Source of all values: a machine-learned model estimating the named method's output, not calculations or measurements. Some random noise has been added.

Based on surrogate HSE06, the binding energy (separated minus paired, all defects neutral) for interstitial O immediately neighbouring the C_i defect in rutile TiO2 is estimated at 2.1 eV.
The surrogate HSE06 prediction for the neutral complex binding energy of a complex of a single Cl interstitial and the F_Se substitutional defect at nearest-neighbour separation in zinc-blende ZnSe is 4.7 eV.
Applied to zinc-blende ZnS with B on the Zn sublattice sitting right next to vanadium at an interstitial site, surrogate HSE06 gives the association energy (energy released on pairing, with all species neutral) as 3.08 eV.
Q: What is the surrogate HSE06 neutral-state binding energy for the nearest-neighbour configuration of the Ru_i defect and interstitial vanadium in 4H-SiC? A: 2.4 eV.
Surrogate HSE06 defect binding energy (pair and separate parts all uncharged, positive means bound) for the Mo_Ti substitutional defect immediately neighbouring a single Mo interstitial in anatase TiO2: 2.6 eV.
Surrogate HSE06 | the 1NN complex of Ag occupying one Al site with S at an interstitial site in zinc-blende AlAs | binding energy (cost of moving the two defects far apart, all species neutral) | about 0.82 eV
Applied to a defect pair in Y2O3 with the Bi_O substitutional defect next to Zr at an interstitial site, surrogate HSE06 gives the pair stabilization energy (energy saved by combining two neutral defects into a neutral complex) as about 3.4 eV.
Surrogate HSE06 | the H_i defect as a nearest neighbour of an extra Ru atom between lattice sites in ZrO2 (remark: all defects neutral) | binding energy | 1.8 eV
Next is the first-neighbour pair formed by interstitial W and one Ti atom in place of a host Hf atom in polar orthorhombic HfO2, where surrogate HSE06 puts the pair binding energy (energy of the isolated neutral defects minus that of the neutral pair) at about 2.0 eV.
For the binding energy (neutral pair relative to its separate neutral parts, positive if bound) for one Na atom in place of a host Zn atom adjacent to substitutional P on the O site in wurtzite ZnO, the surrogate HSE06 value is 0.3 eV.
